According to ML-r2SCAN with HSE06 band edges, the Ge(Si) defect in MgCu2SiSe2S2 (space group Fmm2) (remark: further charges may be stable) has a (+/0) defect level above the top of the valence band of 0.01 eV.
At the ML-DD-RSH-CAM level, the B(i) defect in YScB2O6 (space group R-3) (remark: further charges may be stable) shows a (+/0) defect level above the top of the valence band of 6.35 eV.
According to ML-r2SCAN+rVV10, AgYCaTe2S (space group Cmcm) (300 K) has an isotopically pure lattice thermal conductivity of 1.31 W m-1 K-1.
According to ML-RPBE, AlZnGd3O7 (11-20) (space group P63) has a DFT-RPBE adsorption energy E_ads of H of 0.37 eV.
At the ML-r2SCAN level, HfSiO4 with a crystalline IrTa metal gate (remark: a learned potential made the glass; this method failed a lab check) shows an effective work function of 4.53 eV.
According to ML-r2SCAN, Te and Y on each other's sites in Y2Ca(SO4)2(TeO3)2 (space group P-1) (charge: 0) has a formation energy of a close antisite pair of 2.11 eV.
At the ML-r2SCAN+U level, GaCsP2O7 (space group P21/c) shows a hole effective mass mh* of 7.0 mₑ.
According to ML-HSE06, Ca6KGeSb3P2 (space group P21/c) has a predicted band gap of 1.37 eV.
According to ML-r2SCAN+rVV10, C12H44N4O16P4 (space group P-1) has a hole effective mass mh* of 13.7 mₑ.
At the ML-r2SCAN level, ScZrNi2 (331) (space group Fm-3m) shows a surface energy per unit area of 1.73 J/m2.
At the ML-r2SCAN+U level, ordered Sc2Zn0.5Cd0.5S4 (space group I41/a) (300 K) shows an isotopically pure lattice thermal conductivity of 3.6 W m-1 K-1.
At the ML-RPBE level, the (211) surface of ScMgCo4 (space group F-43m) shows a work function of 3.79 eV.
At the ML-r2SCAN+rVV10 level, SiBaSrON glass (24.5 at.% Si, 13 at.% Ba, 2 at.% Sr, 53.9 at.% O and 6.7 at.% N) (remark: a learned potential made the glass) shows a Young's modulus E of 62 GPa.
According to ML-r2SCAN+rVV10 with HSE06 band edges, single-layer antimonene in contact with IrO2(110) (remark: this method failed a lab check) has an n-type Schottky barrier height of 0.81 eV.
According to ML-r2SCAN, Cu3Zn27Sc2O33 (space group R-3m) has an electron effective mass of 3.5 mₑ.
According to ML-r2SCAN+rVV10, single-layer WSi2N4 in contact with TiTe2 has an ideal work of separation (unrelaxed) of 0.28 J/m2.
At the ML-r2SCAN+rVV10 level, GaAg2BTe4 (110) (space group I-4) shows a surface energy per unit area of 0.44 J/m2.
At the ML-r2SCAN with HSE06's shift level, Te-Sb-Ge-Se glass (13 at.% Sb, 13 at.% Ge and 4 at.% Se, balance Te) (remark: a learned potential made the glass; this method failed a lab check) shows a predicted Tauc gap energy ET of 0.58 eV.
At the ML-r2SCAN+rVV10 level, Rb2O2 (space group Immm) (remark: without LO-TO splitting) shows a maximum zone-center phonon frequency (no LO-TO splitting) of 821 cm⁻¹.
According to ML-r2SCAN, ZrO2 with a GaNi metal gate (remark: a learned potential made the glass; this method failed a lab check) has an effective work function of 4.06 eV.
According to ML-r2SCAN, RuLa2CN2 (211) (space group Immm) has a work function of 2.72 eV.
According to ML-r2SCAN, Sn in dilute solid solution in Nb has a solution energy relative to the elemental solute of -0.80 eV.
According to ML-HSE06 + spin-orbit coupling, an InAs/In0.1875Al0.6875Ga0.125As0.375Sb0.625 heterostructure on a (001) AlP0.25Sb0.75 substrate (remark: this method failed a lab check) has a hole barrier from InAs into In0.1875Al0.6875Ga0.125As0.375Sb0.625 of -0.15 eV.
According to ML-r2SCAN+rVV10, single-layer PdSe2 in contact with CoSi2(111) has an ideal work of separation (unrelaxed) of 2.07 J/m2.
According to ML-r2SCAN, WRhSrO6 (space group P312) has a ΔEf of -2.11 eV/atom.
According to ML-r2SCAN, a Zr2Pd contact on AlN(0001) has an interfacial energy γ of 1.57 J/m2.
According to ML-r2SCAN+rVV10 with HSE06 band edges, single-layer BiOCl in contact with Pt3Sn(111) (remark: this method failed a lab check) has an n-type Schottky barrier height of 0.28 eV.
At the ML-r2SCAN level, HfO2 with a crystalline RuWC2 metal gate (remark: a learned potential made the glass; this method failed a lab check) shows an effective work function of 4.44 eV.
At the ML model of the study of a defect (r2SCAN, against HSE06's band edges) level, the O(i) defect in V3In7O18 (space group P1) (remark: further charges may be stable) shows a ΔHf of the defect at EF = E_VBM + Eg/2 in its most favorable growth limit of 2.40 eV.
At the ML-HSE06 + spin-orbit coupling level, a Cd0.25Zn0.75Te/Ge0.40625Si0.59375 heterostructure on a (001) InP substrate (remark: this method failed a lab check) shows an electron barrier from Zn0.75Cd0.25Te into Si0.59375Ge0.40625 of -1.00 eV.
According to ML-r2SCAN, Co-N-Zr-Hf glass (24 at.% N, 13 at.% Zr and 3 at.% Hf, balance Co) (remark: a learned potential made the glass; the modulus is about 15% above a fully relaxed glass's) has a Young's modulus E of 157 GPa.
At the ML-r2SCAN+rVV10 level, tellurium zirconium boron oxide glass (Te0.76Zr0.13B0.11O1.945) (remark: a learned potential made the glass) shows a per-atom formation energy of -1.54 eV/atom.